About these data: all values are estimated by a machine-learned model of the named method and are neither calculated nor measured. Some random noise has been added.

The surrogate r²SCAN value of the dopant segregation energy for the Si_Ge substitutional defect at the interface of Ge(001) with an overlayer of Ta5Si3 (remark: an idealized interface) is -0.62 eV.
Note on interstitial sulfur located at the Si(001)/amorphous Hf0.5Zr0.5O1.45N0.36 boundary (remark: an idealized interface; a learned potential made the glass): dopant segregation energy with surrogate r²SCAN is -1.72 eV.
The predicted interface segregation energy for the amorphous Tm0.9Zn0.1O1.45/Ge(001) interface with a substitutional zinc atom (remark: an idealized interface; a learned potential made the glass), using surrogate r²SCAN, is 0.22 eV.
The surrogate r²SCAN value of the best-site segregation energy for germanium occupying one Si site at the Cu3Se2/Si(001) interface (remark: an idealized interface) is -0.5 eV.
We consider substitutional boron at the plane of contact between ZrGe2 and Ge(110) (remark: an idealized interface), for which the surrogate r²SCAN interface segregation energy (referenced to the dopant inside the semiconductor, negative if the best interface site attracts it) is -0.5 eV.
In the case of carbon on a host lattice site at the interface of Si(110) with an overlayer of IrO2 (remark: an idealized interface), the interface segregation energy (referenced to the dopant inside the semiconductor, negative if the best interface site attracts it) from surrogate r²SCAN is -1.1 eV.
The surrogate r²SCAN data give the segregation energy for the IrO2/Si(001) heterointerface hosting substitutional selenium (remark: an idealized interface) as about -2.60 eV.
The surrogate r²SCAN best-site segregation energy for a single magnesium atom replacing Si in the interfacial region of Ta3Au/Si(110) (remark: an idealized interface) is -3.50 eV.
The surrogate r²SCAN result for the interface segregation energy (referenced to the dopant inside the semiconductor, negative if the best interface site attracts it) of the selenium-on-Si substitution at the interface of Si(110) with an overlayer of Er (remark: an idealized interface) is -2.3 eV.
The surrogate r²SCAN prediction for the energy of segregation (dopant at the optimal interface site minus dopant in the semiconductor) of an extra niobium atom between lattice sites located at the Si(001)/amorphous Sc0.6La0.4O1.5 boundary (remark: an idealized interface; a learned potential made the glass) is 0.3 eV.
The table lists the surrogate r²SCAN dopant segregation energy (positive if the dopant prefers the semiconductor interior to every interface site) for substitutional beryllium on the Ge site where Y meets Ge(111) (remark: an idealized interface) as -0.6 eV.
